These calculated values have been blurred a little, so none is exact

{"compound": "monoclinic ZrO2", "space_group": "P21/c", "system": "nearest-neighbour pair of the Hf_Zr substitutional defect and Ti at a site normally held by Zr", "method": "approximate HSE06", "reaction energy gain for Hf_Zr(0) + Ti_Zr(-2) → Hf_Zr–Ti_Zr(-2) [eV]": 0.16}